Learned estimates of DFT results for known or invented materials

Within an ML model of a dielectric-dependent hybrid + SOC, the NaTaO3/BiScO3 interface, pseudomorphic on KTaO3(001) (remark: this method failed a lab check) is found to have a conduction band lineup (BiScO3 measured from NaTaO3) of 0.35 eV.